Learned estimates of DFT results for materials that may not exist:

compound	functional	remark	electron barrier height [eV]
amorphous Nb0.9Ti0.1O2.45 on top of GaSb	ML-r2SCAN with hybrid band edges	a learned potential made the glass; this method failed a lab check	0.69
amorphous Sc0.6Al0.4O0.91N0.39 on top of 1L-MoS2	ML-r2SCAN with hybrid band edges	a learned potential made the glass; this method failed a lab check	2.32
amorphous Ta0.7La0.3O2.2 on top of GaN	ML-r2SCAN with hybrid band edges	a learned potential made the glass; this method failed a lab check	1.59
amorphous Si2Y2O7 on top of Ge7Sn	ML-r2SCAN with hybrid band edges	a learned potential made the glass; this method failed a lab check	3.74
amorphous Si0.2Sn0.8O2 on top of 4H-SiC	ML-r2SCAN with hybrid band edges	a learned potential made the glass; this method failed a lab check	-1.57
amorphous Si0.9Ga0.1O1.95 on top of 1L-MoS2	ML-r2SCAN with hybrid band edges	a learned potential made the glass; this method failed a lab check	2.69
amorphous Er0.7Sc0.3O0.6N0.6 on top of GaN	ML-r2SCAN with hybrid band edges	a learned potential made the glass; this method failed a lab check; 4f levels left out	0.60
amorphous Hf0.7Ti0.3O1.45N0.36 on 3C-SiC	ML-r2SCAN with hybrid band edges	a learned potential made the glass; this method failed a lab check	1.22
amorphous Zr0.8Al0.2O1.9 on top of InGaAs2	ML-r2SCAN with hybrid band edges	a learned potential made the glass; this method failed a lab check	2.50
amorphous Sr0.3Be0.7O on top of GaN	ML-r2SCAN with hybrid band edges	a learned potential made the glass; this method failed a lab check	2.03
amorphous B0.7Ca0.3O1.35 on 4H-SiC	ML-r2SCAN with hybrid band edges	a learned potential made the glass; this method failed a lab check	1.95
amorphous AlLuO3 on top of InGaAs2	ML-r2SCAN with hybrid band edges	a learned potential made the glass; this method failed a lab check	2.93
amorphous Zn0.6Ti0.4O1.02N0.25 on top of GaN	ML-r2SCAN with hybrid band edges	a learned potential made the glass; this method failed a lab check	0.63
amorphous Ti0.6Hf0.4O1.45N0.36 on GaN	ML-r2SCAN with hybrid band edges	a learned potential made the glass; this method failed a lab check	0.46
amorphous B2O3 on top of InAs	ML-r2SCAN with hybrid band edges	a learned potential made the glass; this method failed a lab check	5.11
amorphous Sm0.8Zr0.2O1.16N0.29 on top of 4H-SiC	ML-r2SCAN with hybrid band edges	a learned potential made the glass; this method failed a lab check; 4f levels left out	-0.16